Estimated by a model fitted to DFT

Crystal	Method	Remark	Work of separation [J/m²]
P-3m1 Ta2C(0001) on P4/nmm SrTiN2(001)	ML-predicted r2SCAN+rVV10	this method failed a lab check: work of separation	1.23
NiSi(001) (Pnma)/YNi$_{2}$(100) (Fd-3m) interface	ML-predicted r2SCAN+rVV10	-	3.7
Au(100) (Fm-3m)/Zr(0001) (P6$_{3}$/mmc) interface	ML-predicted r2SCAN+rVV10	-	4.13
I4/mmm Pa(110) on I-43m Li3NbO4(100)	ML-predicted r2SCAN+rVV10	this method failed a lab check: work of separation	1.99
Ag$_{2}$F(01-11) (P-3m1)/GaSb(100) (F-43m) interface	ML-predicted r2SCAN+rVV10	this method failed a lab check: work of separation	1.19
TiSi$_{2}$(010) (Cmcm)/Ti$_{2}$N(111) (P4$_{2}$/mnm) interface	ML-predicted r2SCAN+rVV10	-	3.91
SrIn$_{2}$O$_{4}$(001) (Pnma)/Bi$_{2}$MgO$_{6}$(110) (P4$_{2}$/mnm) interface	ML-predicted r2SCAN+rVV10	-	1.57
BiO$_{2}$(100) (C2/c)/BaSrTi$_{2}$O$_{6}$(100) (I4mm) [perovskite (110)] interface	ML-predicted r2SCAN+rVV10	-	0.79
Pnma IrGe(011) on Pmmn Cu3Sn(100)	ML-predicted r2SCAN+rVV10	-	2.36
Fm-3m NiSi2(111) on Fm-3m Rh2P(111)	ML-predicted r2SCAN+rVV10	-	3.08
Sc$_{2}$C(01-11) (P-3m1)/HfH$_{2}$(112) (I4/mmm) interface	ML-predicted r2SCAN+rVV10	-	2.57
Pmmn Ag3Sn(001) on I4/mcm TiSb2(110)	ML-predicted r2SCAN+rVV10	-	1.72
TaN(10-11) (P-6m2)/MoP$_{2}$(111) (Cmc2$_{1}$) interface	ML-predicted r2SCAN+rVV10	-	3.94
Fddd TiSi2(001) on R-3m PdCoO2(01-15)	ML-predicted r2SCAN+rVV10	-	3.57
V$_{6}$Si$_{5}$(010) (Ibam)/Th(100) (Fm-3m) interface	ML-predicted r2SCAN+rVV10	-	3.02
Co$_{2}$MnGa(110) (Fm-3m)/AgCoO$_{2}$(10-10) (P6$_{3}$/mmc) interface	ML-predicted r2SCAN+rVV10	this method failed a lab check: work of separation	2.23
Cmcm BaPd(111) on Fm-3m HfN(100)	ML-predicted r2SCAN+rVV10	-	1.34
LaCuO$_{3}$(10-14) (R-3c)/BaH$_{2}$(100) (Pnma) interface	ML-predicted r2SCAN+rVV10	this method failed a lab check: work of separation	1.75
R-3m PtCoO2(0001) on R-3m BaSiF6(11-20)	ML-predicted r2SCAN+rVV10	this method failed a lab check: work of separation	0.91
ZrTe$_{2}$(0001) (P-3m1)/YGe(001) (Cmcm) interface	ML-predicted r2SCAN+rVV10	-	0.86
Ru$_{2}$Si(100) (Pnma)/CuAu$_{3}$(110) (Pm-3m) interface	ML-predicted r2SCAN+rVV10	-	3.49
Ga$_{2}$O$_{3}$(01-12) (R-3c)/MgTi$_{2}$O$_{5}$(110) (Cmcm) interface	ML-predicted r2SCAN+rVV10	-	1.28
TlErS$_{2}$(0001) (R-3m)/AgAlSe$_{2}$(101) (I-42d) interface	ML-predicted r2SCAN+rVV10	-	0.25
CuZn(110) on a TaC(110) substrate	ML-predicted r2SCAN+rVV10	this method has passed no lab check, and failed one on pairs that react	3.44
In(101) on a MoSi$_{2}$(101) substrate	ML-predicted r2SCAN+rVV10	this method has passed no lab check, and failed one on pairs that react	1.7
NbIr$_{3}$(110) (Pm-3m)/ZnS(110) (F-43m) interface	ML-predicted r2SCAN+rVV10	this method failed a lab check: work of separation	2.5
Immm Nb3B4(001) on Fm-3m YPo(100)	ML-predicted r2SCAN+rVV10	-	2.13
TaSb$_{2}$(001) (C2/m)/Cd(0001) (P6$_{3}$/mmc) interface	ML-predicted r2SCAN+rVV10	-	1.72
ZrMo$_{2}$(110) (Fd-3m)/SnO$_{2}$(100) (P4$_{2}$/mnm) interface	ML-predicted r2SCAN+rVV10	this method failed a lab check: work of separation	4.3
Cmmm Nb5B6(010) on Pnma MoGe2(001)	ML-predicted r2SCAN+rVV10	-	4.37
Fd-3m YNi2(100) on F-43m BN(100)	ML-predicted r2SCAN+rVV10	this method failed a lab check: work of separation	3.28
C2/m Nb2Se(001) on Pbcn W2C(010)	ML-predicted r2SCAN+rVV10	-	2.98